ML estimates for materials that may not exist (not simulated directly).

When C-doped Pt at 900 K is calculated with ML-r²SCAN, the intergranular segregation free energy is -0.31 eV.
When Be-doped Ti at 450 K is calculated with ML-r²SCAN, the intergranular segregation free energy is -0.39 eV.
We ran ML-r²SCAN on O-doped Al at 750 K and found that its intergranular segregation free energy is -0.30 eV.
When In-doped Al at 500 K is calculated with ML-r²SCAN, the intergranular segregation free energy is -0.51 eV.
When Mn in Ti at 500 K is calculated with ML-r²SCAN, the intergranular segregation free energy is -0.17 eV.
We ran ML-r²SCAN on La-doped Ag at 700 K and found that its intergranular segregation free energy is -0.91 eV.
When Hf-doped Co at 650 K is calculated with ML-r²SCAN, the intergranular segregation free energy is -0.76 eV.
When In-doped Pt at 550 K is calculated with ML-r²SCAN, the intergranular segregation free energy is -0.18 eV.
We ran ML-r²SCAN on N-doped Ir at 550 K and found that its intergranular segregation free energy is -1.19 eV.
When Ti-doped Cu at 400 K is calculated with ML-r²SCAN, the intergranular segregation free energy is -0.48 eV.
We ran ML-r²SCAN on Ca-doped Al at 700 K and found that its intergranular segregation free energy is -1.07 eV.
When As in Co at 550 K is calculated with ML-r²SCAN, the intergranular segregation free energy is -0.58 eV.
When Sc-doped Ru at 500 K is calculated with ML-r²SCAN, the intergranular segregation free energy is -0.58 eV.
We ran ML-r²SCAN on Hg-doped W at 850 K and found that its intergranular segregation free energy is -1.73 eV.
When P in Al at 900 K is calculated with ML-r²SCAN, the intergranular segregation free energy is -0.56 eV.